Values estimated by a neural network for materials that may not exist.

When LaVO4 (P31m) is calculated with ML-r2SCAN, the clamped-ion permittivity ε_∞ computed with the r2SCAN functional is 4.2.
We ran ML-r2SCAN on Pb2Y2O7 (Fd-3m) and found that its electronic part of the relative permittivity (ε_el) is 5.1.
When Na2MnSiW3O12 (P-421m) is calculated with ML-r2SCAN+U and HSE06, the electronic part of the relative permittivity (ε_el) is 4.6.
When AgZnGaTe3 (Cm) is calculated with ML-r2SCAN and r2SCAN+rVV10, the electronic part of the relative permittivity (ε_el) is 9.
We ran ML-r2SCAN on defect chalcopyrite mercury indium selenide and found that its electronic part of the relative permittivity (ε_el) is 7.7.
We ran ML-r2SCAN on BaBi2O4 (P63/mcm) and found that its electronic part of the relative permittivity (ε_el) is 4.3.
When CsGeBr3 (cesium tribromogermanate) (R3m) is calculated with ML-r2SCAN and r2SCAN+rVV10, the electronic part of the relative permittivity (ε_el) is 5.2.
When ScGaAs2 (Cmc21) is calculated with ML-HSEsol, the electronic part of the relative permittivity (ε_el) is 12.
When BaSi2PN5 (P212121) is calculated with ML-r2SCAN+rVV10 and HSE06, the electronic part of the relative permittivity (ε_el) is 4.1.
When LaCd2H7 (P41212) is calculated with ML-HSE06, the electronic part of the relative permittivity (ε_el) is 5.7.
We ran ML-r2SCAN on Si4As2O11 (P1) and found that its electronic part of the relative permittivity (ε_el) is 2.6.
When B22P4S3 (R-3m) is calculated with ML-r2SCAN, the clamped-ion permittivity ε_∞ computed with the r2SCAN functional is 6.8.